Task: estimate the ML-r2SCAN with HSE06 band edges result for a silicon-on-arsenic substitution in orthorhombic SrScAsO in #26 (remark: further charges may be stable).
Answer: transition level above valence band (0/-1) 0.89 eV

Q: What does ML-r2SCAN with HSE06 band edges give for a lithium-on-zinc substitution in orthorhombic Cu2ZnGeS4 in #31 (remark: further charges may be stable)?
A: The transition level above valence band (0/-1) is 0.08 eV.